# Neural-network predictions for known or invented materials (not simulated directly)

Co2Te3 in R-3c by ML-r²SCAN → plasma frequency 2.09 eV
Ta2NbMn9 in P1 by ML-r²SCAN → plasma frequency 1.22 eV
P-31c Ti6O(0001) on Fm-3m K2PtCl6(111) by ML-r²SCAN+rVV10 with HSE06 band edges (remark: this method failed a lab check) → electron barrier 0.35 eV
WSbOF9 in P4/n by ML-r²SCAN+rVV10 → mean lattice thermal conductivity with one isotope of each element at 300 K by the Boltzmann equation in r2SCAN 1.00 W/(m K)
scheelite zirconium germanate (001) covered by tetragonal bismuth oxychloride (001) by ML-r²SCAN+rVV10 with HSE06 band edges → valence offset (film less substrate) 0.46 eV
In0.4375Ga0.5625As/In0.875Al0.125As0.6875P0.3125 interface (substrate: InP(001)) by ML-HSE06 with spin–orbit coupling (remark: this method failed a lab check) → hole barrier from the first layer into the second 0.14 eV
I-42d MgGeAs2(001) on Fm-3m GeTe(100) by ML-r²SCAN+rVV10 with HSE06 band edges → valence offset (film less substrate) -0.75 eV
zinc(0001)/antimony telluride monolayer contact by ML-r²SCAN+rVV10 → unrelaxed work of separation 0.49 J/m²
hexagonal copper(I) iodide (10-10) covered by tetragonal bismuth oxyiodide (001) by ML-r²SCAN+rVV10 with HSE06 band edges → valence offset (film less substrate) -1.58 eV
CaV2NiBi2O9 in P-4m2 by ML-r²SCAN+U → energy of formation -2.09 eV/atom
V7S6N2 in I2_12_12_1 by ML-r²SCAN → bulk modulus 108 GPa
cubic SrTl(100) grown on cubic cadmium sulfide (111)A by ML-r²SCAN+rVV10 (remark: this method failed a lab check) → work of separation 1.63 J/m²
CuIn5S8 in P-42m, (110) surface by ML-r²SCAN → ionization energy 5.73 eV
amorphous As52Te11Sm7Se30 by ML-r²SCAN+rVV10 (remark: a learned potential made the glass) → Young's modulus 22.0 GPa
a-SiO2/a-HfO2 interface with Ce–In oxide interlayer (cation ratio 75:25) by ML-r²SCAN (remark: a learned potential made the glass; this method failed a lab check; the HfO2 is largely crystalline) → threshold shift -0.422 V
Hf5ZrON4 (010) surface in Cm by ML-r²SCAN → surface energy 2.08 J/m2
CsSrHf3Zr3N9 in P312, interstitial Cs, in the growth that favours it most by ML-r²SCAN with HSE06 band edges (remark: further charges may be stable) → formation energy with Fermi level in mid gap 5.51 eV
tetragonal FeNi(001) on top of orthorhombic perovskite neodymium scandate (100) by ML-r²SCAN+rVV10 with HSE06 band edges (remark: this method failed a lab check; 4f levels left out) → electron barrier 1.95 eV
Hf0.39Te0.24Se0.37 glass by ML-r²SCAN (remark: a learned potential made the glass) → static dielectric constant 19.4
In0.625Ga0.375P/gallium antimonide interface (substrate: InP0.75Sb0.25(001)) by ML-HSE06 with spin–orbit coupling (remark: this method failed a lab check) → electron barrier from the first layer into the second 0.52 eV
KAg3Te2 in C2/m, neutral tellurium monovacancy (V_Te), Te-rich by ML-r²SCAN+rVV10 → defect formation energy 1.74 eV
Zr2SiP3 in P-4m2 by ML-r²SCAN → plasma frequency 4.01 eV
Si0.375Ge0.625/Si0.0625Ge0.9375 on Si0.75Ge0.25(001) by ML-HSE06 with spin–orbit coupling (remark: this method failed a lab check) → electron barrier from the first layer into the second 0.13 eV
CaBeO2 in I-42d, (110) surface by ML-r²SCAN+rVV10 → ionization energy 4.89 eV
NbInS4 in Imm2 by ML-r²SCAN+rVV10 → mean linear thermal expansion at 300 K 13.1 ppm/K
Hf2Au on AlAs(001) by ML-r²SCAN with HSE06 band edges (remark: this method failed a lab check) → electron barrier 0.67 eV
TiNb6In2 in C2/m, neutral indium monovacancy (V_In), In-rich by ML-r²SCAN → defect formation energy 3.10 eV
La3Cr2N6 in I4/mmm by ML-r²SCAN → phonon-limited resistivity at 300 K 86 μΩ cm
Na2CdSiSe2S2 in C2, sodium vacancy (V_Na) diffusion, ion charge: 1, path: the easiest by ML-r²SCAN on a learned potential's paths → migration barrier 0.28 eV
Zr5Si3/zinc telluride (001) Schottky contact by ML-r²SCAN → interface energy 0.42 J/m²
Hf2Zr14Ta4TiIr5 in P4/mmm by ML-r²SCAN → shear modulus 55 GPa
dimolybdenum phosphide (Mo2P) in Fddd, (010) slab by ML-r²SCAN → surface energy 2.26 J/m2